All values below are estimates from a machine-learned model of what the named method would give, not calculations or measurements. Some random noise has been added.

ML-estimated HSE06 | Sn-site Si complexed with O-site F in tetragonal tin monoxide | binding energy (positive if they attract) (between neutral defects) | about 0.42 eV
When the (S_O–W_i) defect complex in corundum (alumina) is treated with ML-estimated HSE06, the complex binding energy (energy cost of separating the pair) for neutral pair from neutral constituents is about -0.03 eV.
For the binding energy (positive if they attract) (between neutral defects) of a defect pair of a Ce vacancy and a Co-on-Ce substitution in ceria (CeO$_2$) (Fm$\bar{3}$m, #225), ML-estimated HSE06 yields -0.8 eV.
Note that the ML-estimated HSE06 pairing energy (energy cost of separating the pair) for neutral defects for C on O's site next to Sb on O's site in ceria (CeO2) (Fm-3m) is about 1.46 eV.
For reference, the ML-estimated HSE06 association energy for neutral defects (energy released on pairing) for Br on O's site next to Sn on Al's site in α-Al2O3 (R-3c) is about 0.1 eV.
For a complex of Sb on the C site and interstitial S in 4H-CSi (P6_3mc), the binding energy (positive if they attract) (between neutral defects) at the ML-estimated HSE06 level of theory is 2.2 eV.
We consider Ta on the Mo sublattice adjacent to the Al-on-Mo substitution in ML MoS2 (remark: all defects neutral), for which the ML-estimated HSE06 binding energy is about 0.6 eV.
Density functional theory with ML-estimated HSE06 puts the association energy (positive if bound) for neutral defects for a Ga–vacancy defect pair (Ga_Al–V_As) in zinc-blende AlAs (F-43m, no. 216) at 0.1 eV.
Entry for Br on Te's site next to C on Zn's site in ZnTe (F-43m): ML-estimated HSE06 association energy (energy released on pairing) for neutral defects = about 0.7 eV.
[ML-estimated HSE06] The binding energy of the complex (positive if bound) for neutral pair from neutral constituents for a vacancy of Si next to Cd on Si's site in beta-Si3N4 (P63/m) is 3.7 eV.
Modelling the $\mathrm{Te_{O}}$-$\mathrm{In_{Ge}}$ associate in quartz-type GeO$_2$ with ML-estimated HSE06, one finds that the binding energy (neutral pair from neutral constituents, positive = bound) is 1.80 eV.
Checked the ML-estimated HSE06 binding energy (positive if they attract) (between neutral defects) for the (Li_i–Ti_B) defect complex in cubic BAs (F-43m, cubic) and got about 1.1 eV.
The E_b for neutral pair from neutral constituents (> 0 is attractive) obtained with ML-estimated HSE06 for a pair made of fluorine on the oxygen site and nitrogen on the oxygen site (FO–NO) in o-HfO2 (Pca21, No. 29) is 4.04 eV.
Based on ML-estimated HSE06, the binding energy (positive if they attract) (between neutral defects) for Vac_C–Mo_Si in 3C-silicon carbide is estimated at about 2.85 eV.
For the binding energy Eb (isolated defects minus complex) for neutral pair from neutral constituents for a substitutional In impurity at the Ge site paired with interstitial Zr (In_{Ge}–Zr_{i}) in quartz-type GeO2, the ML-estimated HSE06 value is 5.8 eV.
